crystal, method, remark, predicted Tauc gap energy ET [eV]
amorphous Sb0.36Ge0.33Te0.31, ML-r2SCAN with HSE06's shift, a learned potential made the glass; this method failed a lab check, 0.27
amorphous In0.88Hf0.07Ta0.05O1.59, ML-r2SCAN with HSE06's shift, a learned potential made the glass; this method failed a lab check, 2.46